A fitted model's guesses for real and hypothetical materials:

Compound & Method & Remark & Estimated Tauc gap [eV] \\
\hline
amorphous Ge47Te33Se20 & ML-r2SCAN with HSE06's shift & a learned potential made the glass; this method failed a lab check & 0.50 \\